Surrogate-model predictions for real and hypothetical materials (not simulated directly).

We ran ML-HSE06 + SOC on the Al₀.₅₆₂₅Ga₀.₄₃₇₅As₀.₆₈₇₅P₀.₃₁₂₅–gallium arsenide heterointerface on InP(001) (remark: this method failed a lab check) and found that its CBO (second layer relative to the first layer) is -0.34 eV.